Machine-learning estimates, not calculations

At the ML-HSE level, the Cl–Be complex (Cl(i)–Be(Ga)) in zinc-blende GaAs in F-43m, no. 216 shows a binding energy for (Be(Ga)-Cl(i))⁰ formed from Be(Ga)⁻¹ + Cl(i)⁺¹ (positive if bound) of 0.82 eV.

At the surrogate HSE level, the Si–P complex (Si(N)–P(N)) in wurtzite GaN in P63mc, no. 186 shows a binding energy for neutral pair from neutral constituents (positive if bound) of 0.42 eV.

At the ML-HSE level, the Zn–Fe complex (Zn(Zr)–Fe(Zr)) in HfZrO4 in Pc, no. 7 (ordered arrangement of the alloy atoms) shows a binding energy for (Fe(Zr)-Zn(Zr))⁺² formed from Fe(Zr)⁺¹ + Zn(Zr)⁺¹ (positive if bound) of 0.29 eV.

According to surrogate HSE, As on F's site next to Li on Ca's site in CaF2 in Fm-3m (remark: shallow levels aren't counted) has a (+3/+5) charge transition level below the CBM of 8.09 eV.

According to ML-HSE, the vacancy–Al complex (V(Hf)–Al(Hf)) in o-HfO2 in Pca21, no. 29 has a binding energy for n-type limit, EF = Ec (positive if bound) of -0.02 eV.

At the ML-HSE level, Se on P's site next to interstitial H in zinc-blende GaP in F-43m shows a binding energy for (Se(P)-H(i))⁺² formed from Se(P)⁺¹ + H(i)⁺¹ (positive if bound) of -0.46 eV.

According to ML-estimated HSE, the O–N complex (O(i)–N(O)) in antiferrodistortive SrTiO3 (remark: shallow levels aren't counted) has a (−1/+1) charge transition level above the VBM of 1.75 eV.

At the surrogate r²SCAN level, Mn migration by the vacancy mechanism in Al2O3 in C2/m (θ-phase, on Al's site, paired with a vacancy of Al, charge -3) shows a migration barrier of 2.55 eV.

According to ML-HSE, the Si–F complex (Si(Ge)–F(Ge)) in Ge-I has a binding energy for EF = Ev + Eg/2 (positive if bound) of 0.4 eV.

At the surrogate HSE level, the O–Li complex (O(i)–Li(Si)) in diamond cubic Si in Fd-3m, no. 227 shows a binding energy for n-type limit, EF = Ec (positive if bound) of 1.17 eV.

At the surrogate HSE level, the Ti–Si complex (Ti(Zn)–Si(Te)) in cubic ZnTe shows a binding energy for (Si(Te)-Ti(Zn))⁻² formed from Si(Te)⁻² + Ti(Zn)⁰ (positive if bound) of 0.17 eV.

According to ML-estimated HSE, the Co–Zn complex (Co(i)–Zn(Sn)) in rutile SnO2 (remark: shallow levels aren't counted) has a (+2/+3) charge transition level below the CBM of 2.83 eV.

At the estimated HSE level, Na on Zn's site next to Sr on Zn's site in wurtzite ZnO in P63mc (remark: shallow levels aren't counted) shows a (−1/0) charge transition level below the CBM of 2.33 eV.

At the ML-predicted HSE level, the vacancy–vacancy complex (V(Zr)–V(O)) in monoclinic ZrO2 in P21/c, no. 14 shows a binding energy for neutral pair from neutral constituents (positive if bound) of 5.96 eV.

At the ML-predicted HSE level, the Te–Mg complex (Te(Sb)–Mg(Ga)) in zinc-blende GaSb shows a binding energy for neutral pair from neutral constituents (positive if bound) of 1.29 eV.

According to ML-predicted HSE, the Cr–Al complex (Cr(i)–Al(W)) in 2H-WS2 in P63/mmc, no. 194 has a binding energy for EF = Ev + Eg/2 (positive if bound) of 2.65 eV.

According to ML-predicted HSE, S on O's site next to Sc on Be's site in wurtzite BeO in P63mc (remark: shallow levels aren't counted) has a (−1/+1) charge transition level above the VBM of 7.46 eV.

At the surrogate HSE level, F on As's site next to a vacancy of As in CuAu-I ordered InGaAs2 in P-4m2 (an ordered alloy) shows a binding energy for (F(As)-V(As))⁺² formed from F(As)⁺¹ + V(As)⁺¹ (positive if bound) of 0.22 eV.

At the ML-predicted r²SCAN level, Ga hopping between interstitial positions in LiTaO3 in R3c, no. 161 (rhombohedral, q = +3) shows a migration barrier of 2.03 eV.

At the surrogate HSE level, the vacancy–C complex (V(Ti)–C(Ti)) in anatase (TiO2) shows a binding energy for neutral pair from neutral constituents (positive if bound) of 0.88 eV.

According to estimated r²SCAN, vacancy-mediated S diffusion on the O sublattice in Y3Al5O12 in Ia-3d, no. 230 (garnet, q = 0) has a migration barrier of 3.6 eV.

At the ML-predicted HSE level, the Ba–Al complex (Ba(Si)–Al(Si)) in beta-Si3N4 (remark: shallow levels aren't counted) shows a (−3/−2) charge transition level above the VBM of 3.2 eV.

According to surrogate HSE, the Na–vacancy complex (Na(i)–V(Si)) in alpha-quartz SiO2 in P3221, no. 154 (remark: shallow levels aren't counted) has a (−3/−2) charge transition level above the VBM of 4.96 eV.

According to ML-estimated HSE, the Fe–Cl complex (Fe(i)–Cl(i)) in 4H-SiC has a binding energy for (Cl(i)-Fe(i))⁺³ formed from Cl(i)⁺¹ + Fe(i)⁺² (positive if bound) of -0.28 eV.